Machine-learning estimates, not calculations

Task: estimate the estimated r2SCAN+rVV10 result for Ti₃O(10-10) (P-31c) grown on PtTe(0001) (R-3m).
Answer: work of separation per unit area 2.31 J/m²